ordered SbTe0.875Se0.125P (P1, no. 1); ML-r2SCAN+rVV10 shifted to the HSE06 gap; predicted onset above band gap 0.279 eV
CsAg2TlBr6 (Cm); ML-r2SCAN+rVV10 shifted to the HSE06 gap; predicted onset above band gap 0.192 eV